Compound  Space group  System  Theory  Remark  Ionization potential [eV]
RaCaV₂O₇(101) surface  Pnma, #62  from the bulk band edges  ML-HSE06  -  8.0
ZnSiP2  Pna21  (100) surface, from the bulk band edges  ML-HSE06  -  5.9
Mg₈ZnN₆(202̄1) surface  P6₃/mcm, #193  from the bulk band edges  ML-HSE06  -  4.6
Ca₂GeAl₂O₇(001) surface  P4̄2₁m, #113  from the bulk band edges  ML-r2SCAN  -  4.0
MgTaO₃F(201̄) surface  C2/m, #12  from the bulk band edges  ML-r2SCAN  -  7.6
BaSiI4  P63/m  (10-10) surface, from the bulk band edges  ML-HSE06  -  5.8
Rb2AgDyBr6  Fm-3m  (100) surface, from the bulk band edges  ML-r2SCAN+rVV10  4f levels left out  5.8
Ba3SbAs3  Cmce  (001) surface, from the bulk band edges  ML-HSE06  -  3.4
bismuth(III) telluride(100) surface  C2/m, #12  from the bulk band edges  ML-r2SCAN  -  5.1
thorium(IV) sulfide(100) surface  Pnma, #62  from the bulk band edges  ML-HSE06  -  6.7
stannite-type silver zinc tin sulfide(102) surface  -  from the bulk band edges  ML-r2SCAN  -  5.9
Ca₃AsBr₃(310) surface  I4₁32, #214  from the bulk band edges  ML-r2SCAN+rVV10  -  4.7
AgVOBr₄(001) surface  P2₁/c, #14  from the bulk band edges  ML-HSE06  -  7.4
LaGa(PO₄)₂(0001) surface  P3̄, #147  from the bulk band edges  ML-r2SCAN  -  6.0
Tl₂Ti₄O₉(101̄4) surface  P3̄c1, #165  from the bulk band edges  ML-HSE06  -  6.1
SnYAgSe₃(011) surface  Cmcm, #63  from the bulk band edges  ML-HSE06  -  5.5
LaMg₂MnH₈(100) surface  Pmm2, #25  from the bulk band edges  ML-r2SCAN  -  4.0
Ca₄Nb₂O₉(0001) surface  P3̄c1, #165  from the bulk band edges  ML-HSE06  -  4.6
FrRbVS₃(111̄) surface  C2/m, #12  from the bulk band edges  ML-HSE06  -  4.4
Ho₂WO₆(120) surface  P2₁2₁2₁, #19  from the bulk band edges  ML-HSE06  4f levels left out  8.1
double perovskite La₂MgMnO₆(010) surface  -  from the bulk band edges  ML-HSE06  -  7.2
K₄CdP₂(101̄4) surface  R3̄m, #166  from the bulk band edges  ML-r2SCAN+rVV10  -  2.6
Be₂As₂O₇(241) surface  Cmmm, #65  from the bulk band edges  ML-HSE06  -  8.9
Sr₂ZnTeO₆(111) surface  Fm3̄m, #225  from the bulk band edges  ML-r2SCAN  -  5.2